Predictions of a model fitted to DFT for real and hypothetical materials (not calculations).

With ML-DFT (r2SCAN), we obtain for Al2O3 covered by Sb3Zn (remark: a learned potential made the glass) a unrelaxed work of separation of 0.42 J/m².
Calculations on the Fm-3m HfC(100)/Fm-3m Co(110) interface with ML-r2SCAN+rVV10 (remark: this method failed a lab check) yield a work of separation of 3.09 J/m².